Estimated by a model fitted to DFT

- C40 TaGe$_2$(10-10) deposited on tetragonal ZnCN$_2$(110): ML-predicted r2SCAN+rVV10 (remark: this method failed a lab check: work of separation) ideal work of separation (W$_{sep}$) 1.29 J m⁻²
- cubic Ti$_2$C(111) deposited on hexagonal CaIn$_2$P$_2$(0001): ML-predicted r2SCAN+rVV10 (remark: this method failed a lab check: work of separation) ideal work of separation (W$_{sep}$) 3.04 J m⁻²